Estimates, from a fitted model

# ML-estimated formation enthalpy [eV/at.]; ML-estimated Vickers hardness H_V [GPa]
CaCeMgGa2S7 is -1.6 3.32
KPt13 is 0.00 1.81
SmCoO2.6838Te0.2982 is -2.5 8.3
F6Na2Pd is -2.2 1.99
BaLiTe2 is -1.4 1.24
CdEu2O16SeW3 is -2.3 6.0
AgLiSe is -0.73 0.74
Cr2In is 0.15 3.46
F7OSiSnTb is -3.4 3.84
Rb3Y2H9 is -0.45 1.68
CdI3K is -1.1 0.490
Br4H4PTl is -0.44 0.61
Co7.77Mo5.23 is -0.04 9.8
CuLu2S12Ti4 is -1.6 3.39
Ce3GdP5 is -1.5 5.6
BrSeTb [#129] is -2.1 1.61
FeSb is -0.08 4.76
AuSi2 is -0.03 6.9
AlS is -1.2 2.46
Cd3Ni2 is -0.06 3.77
Ge4Sc15 is -0.59 3.83
Ni2Ge is -0.31 3.81
BiGdO3 is -2.5 4.66
ZrI1.148Cl1.722 is -1.7 1.72
Ba0.08Mg0.92N1.33 [C2/m] is -0.53 6.0
BrOSb is -1.1 1.28
ZrBr4 is -1.6 0.73
Ga2H17MgTm3 is -0.27 4.62
HHg is 0.18 0.72
Fe2OsTl is 0.27 4.20
Na3SeF is -1.9 1.26
Ga2.91P0.09Ir2 is -0.46 7.0